A fitted model's guesses for possibly hypothetical materials.

Calculations on the (001) surface of Cu5Au3Te (space group Cmcm) with ML-RPBE yield an adsorption energy of atomic oxygen at the GGA-RPBE level of 2.1 eV.